Estimated by a model fitted to DFT

Within ML-estimated HSE06, Li_i–Mn_i in c-Si is found to have a binding energy of the complex (neutral defects, positive means attraction) of 0.49 eV.

Within ML-estimated HSE06, V_Ge–Co_i in zincblende Si0.5Ge0.5 (an ordered alloy) is found to have a binding energy of the complex (V_Ge′′ + Co_i^{×} → (V_Ge-Co_i)′′, positive means attraction) of 2.17 eV.

Within surrogate HSE06, C on Ti's site next to W on Ti's site in rutile TiO2 (P42/mnm) is found to have a binding energy of the complex (C_Ti^{••} + W_Ti^{••} → (C_Ti-W_Ti)^{••••}, positive means attraction) of 0.37 eV.

Within ML-estimated HSE06, F on N's site next to Ga on Si's site in Si2N2O (Cmc21) is found to have a binding energy of the complex (F_N′′ + Ga_Si′ → (F_N-Ga_Si)′′′, positive means attraction) of -0.83 eV.

K_i–K_i in alpha-quartz SiO2 (P3221) was studied in ML-estimated HSE06, where its binding energy of the complex (K_i^{•} + K_i^{•} → (K_i-K_i)^{••}, positive means attraction) equals -0.95 eV.

C on La's site next to interstitial C in rhombohedral LaAlO3 (R-3c) was studied in ML-predicted HSE06, where its binding energy of the complex (C_La′′′ + C_i′ → (C_La-C_i)′′′′, positive means attraction) equals 3.2 eV.

Within ML-estimated HSE06, P on Al's site next to S on O's site in α-Al2O3 (R-3c) is found to have a binding energy of the complex (P_Al′′′′ + S_O^{×} → (P_Al-S_O)′′′′, positive means attraction) of 1.31 eV.

Within ML-HSE06, Fe_Al–Ta_Al in wurtzite AlN is found to have a binding energy of the complex (neutral defects, positive means attraction) of 2.07 eV.

Al_In–Co_i in bixbyite In2O3 was studied in estimated HSE06, where its binding energy of the complex (Al_In^{×} + Co_i^{••} → (Al_In-Co_i)^{••}, positive means attraction) equals 0.42 eV.

Re_Hf–Ni_i in polar orthorhombic HfO2 (Pca21) was studied in ML-estimated HSE06, where its binding energy of the complex (Re_Hf′′′ + Ni_i′′ → (Re_Hf-Ni_i)′′′′′, positive means attraction) equals 0.81 eV.

Within surrogate HSE06, Fe_Ga–W_Ga in wurtzite GaN is found to have a binding energy of the complex (Fe_Ga^{×} + W_Ga^{•} → (Fe_Ga-W_Ga)^{•}, positive means attraction) of 0.38 eV.

Within ML-HSE06, F_S–Ni_i in 2H-MoS2 (P63/mmc) is found to have a binding energy of the complex (neutral defects, positive means attraction) of 0.49 eV.

Ca on In's site next to Ti on In's site in zinc-blende InP (F-43m) was studied in ML-predicted HSE06, where its binding energy of the complex (Ca_In′ + Ti_In^{•} → (Ca_In-Ti_In)^{×}, positive means attraction) equals 0.39 eV.

Within surrogate HSE06, W_Be–Be_i in α-BeO is found to have a binding energy of the complex (W_Be^{••} + Be_i^{••} → (W_Be-Be_i)^{••••}, positive means attraction) of -2.44 eV.

Al_Zn–Ti_Zn in zincblende ZnSe (F-43m) was studied in surrogate HSE06, where its binding energy of the complex (Al_Zn^{•} + Ti_Zn^{•} → (Al_Zn-Ti_Zn)^{••}, positive means attraction) equals -0.26 eV.

Within ML-estimated HSE06, Ca on Ga's site next to interstitial C in CuAu-I ordered InGaAs2 (P-4m2) (an ordered alloy) is found to have a binding energy of the complex (Ca_Ga′ + C_i^{×} → (Ca_Ga-C_i)′, positive means attraction) of 0.36 eV.

Ti on Zn's site next to a vacancy of S in zinc-blende ZnS (F-43m) was studied in ML-predicted HSE06, where its binding energy of the complex (Ti_Zn^{•} + V_S^{••} → (Ti_Zn-V_S)^{•••}, positive means attraction) equals -0.68 eV.

Mg_C–Cr_i in C (Fd-3m) was studied in ML-estimated HSE06, where its binding energy of the complex (Mg_C^{×} + Cr_i^{••} → (Mg_C-Cr_i)^{••}, positive means attraction) equals 4.1 eV.

As_Si–H_i in 3C-SiC (F-43m) was studied in surrogate HSE06, where its binding energy of the complex (As_Si^{•} + H_i′ → (As_Si-H_i)^{×}, positive means attraction) equals 0.42 eV.

Nb_La–Zn_La in A-type La2O3 was studied in surrogate HSE06, where its binding energy of the complex (Nb_La^{•} + Zn_La′ → (Nb_La-Zn_La)^{×}, positive means attraction) equals 0.48 eV.

Within estimated HSE06, Cu on Mg's site next to Ti on Mg's site in MgO (Fm-3m) is found to have a binding energy of the complex (n-type limit, EF = Ec, positive means attraction) of 0.22 eV.

Within estimated HSE06, C_N–Ga_B in cubic BN is found to have a binding energy of the complex (neutral defects, positive means attraction) of 0.07 eV.

Within ML-HSE06, Be_Ga–Nb_Ga in InGaZnO4 (indium gallium zinc oxide) (P2/m) (an ordered alloy) is found to have a binding energy of the complex (Be_Ga′ + Nb_Ga^{••} → (Be_Ga-Nb_Ga)^{•}, positive means attraction) of 0.98 eV.

In_Zr–Sc_Hf in ordered Hf0.5Zr0.5O2 (Pc) (an ordered alloy) was studied in estimated HSE06, where its binding energy of the complex (Fermi level at the host's own trapped hole's level, positive means attraction) equals 0.73 eV.